compound, theory, remark, valence band offset ΔEv (positive if lower in the second layer) [eV]
AlAs₀.₆₂₅Sb₀.₃₇₅/Al₀.₅Ga₀.₅As₀.₅Sb₀.₅ grown on InP(110), ML-HSE06 + spin-orbit coupling, this method failed a lab check, -0.27
AlAs0.5Sb0.5/In0.3125Al0.6875As0.75P0.25 on InP(001), ML-HSE06 + spin-orbit coupling, this method failed a lab check, 0.32
Si₀.₂₈₁₂₅Ge₀.₇₁₈₇₅/Si₀.₂₅Ge₀.₇₅ grown on Si₀.₇₅Ge₀.₂₅(001), ML-HSE06 + spin-orbit coupling, this method failed a lab check, -0.03
Zn₀.₁₈₇₅Cd₀.₈₁₂₅Se/Al₀.₆₈₇₅Ga₀.₃₁₂₅As grown on GaAs(001), ML-HSE06 + spin-orbit coupling, this method failed a lab check, -0.36
In₀.₈₇₅Ga₀.₁₂₅As/In₀.₆₈₇₅Ga₀.₃₁₂₅As₀.₈₇₅Sb₀.₁₂₅ grown on InAs(001), ML-HSE06 + spin-orbit coupling, this method failed a lab check, -0.15
Zn₀.₁₈₇₅Cd₀.₈₁₂₅Se/In₀.₃₇₅Al₀.₃₇₅Ga₀.₂₅P grown on In₀.₁₂₅Ga₀.₈₇₅As(001), ML-HSE06 + spin-orbit coupling, this method failed a lab check, -0.11
In₀.₃₁₂₅Ga₀.₆₈₇₅As/AlAs₀.₁₈₇₅P₀.₈₁₂₅ grown on In₀.₀₆₂₅Al₀.₉₃₇₅As(001), ML-HSE06 + spin-orbit coupling, this method failed a lab check, 0.87
In₀.₉₃₇₅Ga₀.₀₆₂₅As/In₀.₄₃₇₅Al₀.₅₆₂₅As₀.₃₇₅P₀.₆₂₅ grown on In₀.₉₃₇₅Ga₀.₀₆₂₅As(110), ML-HSE06 + spin-orbit coupling, this method failed a lab check, 0.29